Surrogate-model predictions

tantalum(110)/copper indium oxide (01$\bar{1}$2) | surrogate r²SCAN+rVV10 (remark: this method failed a lab check: work of separation) | work of separation: 2.8 J/m²
titanium monoboride (001)/tantalum carbide (100) | surrogate r²SCAN+rVV10 | work of separation: 4.2 J/m²
Hf$_{3}$Ge$_{2}$(100)/SrHg(100) | surrogate r²SCAN+rVV10 | work of separation: 1.9 J/m²
MgPd(110)/Zr$_{2}$Ni(211) | surrogate r²SCAN+rVV10 | work of separation: 3 J/m²
Fd-3m HfW2(110) on Pm-3m ErMg(110) | surrogate r²SCAN+rVV10 | work of separation: 3.7 J/m²
technetium(0001)/tetragonal molybdenum dioxide (101) | surrogate r²SCAN+rVV10 | work of separation: 3.1 J/m²
Pt$_{2}$Si$_{3}$(0001)/bismuth(0001) | surrogate r²SCAN+rVV10 | work of separation: 0.9 J/m²
niobium arsenide (001)/CoGa$_{3}$(001) | surrogate r²SCAN+rVV10 | work of separation: 3.7 J/m²
I4/mmm Hf3Te2(001) on Pm-3m RuAl(100) | surrogate r²SCAN+rVV10 | work of separation: 2.1 J/m²
CuAl(10$\bar{1}$)/chromium(100) | surrogate r²SCAN+rVV10 | work of separation: 3.2 J/m²
aluminum(001)–molybdenum monoboride (110) interface | surrogate r²SCAN+rVV10 (remark: this method has passed no lab check, and failed one on pairs that react) | work of separation: 3 J/m²
sodium chloride (100)/lithium telluride (110) | surrogate r²SCAN+rVV10 | work of separation: 0.2 J/m²
La(001) on Ta-ended Ta2AlC(0001) (211 MAX structure) | surrogate r²SCAN+rVV10 (remark: this method has passed no lab check, and failed one on pairs that react) | work of separation: 2.9 J/m²